* Co$_2$LiO$_4$ spinel: ML-DFT-r2SCAN elastic shear modulus 68 GPa
* Ba6MgTa2O12 (C2/m): ML-r2SCAN and HSE06 electronic part of the relative permittivity (ε$_{el}$) 3.88
* UIn$_6$O$_{12}$ (R$\bar{3}$): ML-DFT-r2SCAN (remark: without LO-TO splitting) highest optical phonon frequency at Γ 756 cm^-1
* glassy Si$_{27.9}$Al$_{10.9}$O$_{39.2}$N$_{22}$: ML-DFT-HSE06 (remark: a learned potential made the glass) estimated gap with tail states 4.65 eV
* IrPb/a-Al$_2$O$_3$: ML-DFT-r2SCAN (remark: a learned potential made the glass; this method failed a lab check) effective gate work function φ$_m$,eff 4.12 eV
* Nb (100) (Im$\bar{3}$m)/CdF$_2$ (111) (Fm$\bar{3}$m) interface, lattice match 3: ML-r2SCAN+rVV10 with HSE06 band edges (remark: this method failed a lab check) Schottky barrier height for electrons 0.22 eV
* Al$_{0.125}$Ga$_{0.875}$As$_{0.4375}$Sb$_{0.5625}$/Ga$_{0.4375}$In$_{0.5625}$As interface on InP(110): ML-HSE06 + spin-orbit coupling (remark: this method failed a lab check) conduction band step from the first layer to the second layer -0.63 eV
* VNaCrO$_3$ (P2$_1$/c): ML-DFT-HSE06 electronic part of the relative permittivity (ε$_{el}$) 4.90
* La4Sn3 (I-43d), (110) surface: an ML model of the study of adsorption in HSE06+D4 (starting from r2SCAN+rVV10's structures) adsorption energy of carbon from HSE06 with the D4 dispersion correction 2.22 eV
* P-4m2 Ga2AsP(100) [zincblende (110)] on P63/mmc MoTe2(0001): ML-r2SCAN+rVV10 with HSE06 band edges valence band step from the substrate to the film -0.08 eV
* Zr$_2$Hg$_2$CsO$_7$(001) surface (I4mm): ML-DFT-r2SCAN surface formation energy 0.37 J m⁻²
* glassy Al-Hf-Sc-Si-O (cation ratio Al:Hf:Sc:Si = 42:38:16:4): ML-r2SCAN with HSE06's shift (remark: a learned potential made the glass; this method failed a lab check) estimated band gap energy by the Tauc method 5.76 eV
* amorphous In49Zn40Mg11 oxide: ML-DFT-r2SCAN (remark: a learned potential made the glass) ε$_s$ 14.2
* As$_2$S$_3$(001) surface (P$\bar{1}$): ML-r2SCAN+D4 IP 5.87 eV
* Rh, dilute limit of Zr doping: ML-DFT-r2SCAN solution energy relative to the elemental solute -2.34 eV
* AuSn (0001) (P6$_3$/mmc)/LaAlO$_3$ (11$\bar{2}$0) (R$\bar{3}$c) interface: ML-r2SCAN+rVV10 with HSE06 band edges (remark: this method failed a lab check) Schottky barrier height for electrons 1.63 eV
* CsNb3O7 (Pnma): ML-DFT-r2SCAN ΔE$_f$ -2.75 eV/atom
* HfPdSn (110) (F$\bar{4}$3m)/ZnP$_2$ (001) (P4$_3$2$_1$2) heterointerface, lattice match 2: ML-r2SCAN+rVV10 with HSE06 band edges valence band step from the substrate to the film 0.93 eV
* K$_8$SrCaW$_4$ReO$_{24}$P (P1): ML-DFT-r2SCAN estimated VBM–CBM gap 3.09 eV
* SnAcSi(151) surface (Cmcm): ML-DFT (LDA) surface formation energy 0.83 J m⁻²
* Co$_{10}$Si$_6$Ge$_3$Rh$_{10}$ (Immm): ML-DFT-r2SCAN (remark: without LO-TO splitting) highest optical phonon frequency at Γ 404 cm^-1
* amorphous Si96Sr4 oxide: ML-DFT-r2SCAN (remark: a learned potential made the glass) formation energy -2.94 eV/atom
* La2Pd2S5 (Amm2): ML-r2SCAN+rVV10 ΔE$_f$ -1.56 eV/atom
* SnZrS$_3$ (Pnma), Ti dopant on a Zr site: ML-r2SCAN+rVV10 with HSE06 band edges (remark: further charges may be stable) acceptor ionization energy (-/0) 1.19 eV